ZnO(0001) with a Mg2Au overlayer by ML-r2SCAN with HSE06 band edges (remark: this method failed a lab check) => electron barrier -0.5 eV
In2AsP(110) with a Zn overlayer by ML-r2SCAN with HSE06 band edges (remark: this method failed a lab check) => electron barrier 0.0 eV